Properties predicted by machine learning for real and hypothetical materials.

ML-DFT (r2SCAN) run on DyMo7Pd6 (Pm, monoclinic) finished: plasma frequency = 3.33 eV
ML-DFT (r2SCAN) run on SrAuGa2 (Cmcm, orthorhombic) finished: plasma frequency = 4.56 eV
ML-r2SCAN+U run on TiEu7O12 (P4/nmm) finished: plasma frequency = 0.38 eV
ML-DFT (r2SCAN) run on Zr10Si5BAs4 (P-62m, hexagonal) finished: plasma frequency = 2.61 eV
ML-DFT (r2SCAN) run on Sn2Au3Pd4 (C2/m, monoclinic) finished: plasma frequency = 5.81 eV
ML-DFT (r2SCAN) run on Sr5Hf2Mg5Ir12 (Cmmm, orthorhombic) finished: plasma frequency = 4.13 eV
ML-DFT (r2SCAN) run on CaPt2Si (Pnma, orthorhombic) finished: plasma frequency = 3.58 eV
ML-DFT (r2SCAN) run on PdCu2Pt3In3 (P-62m, hexagonal) finished: plasma frequency = 5.75 eV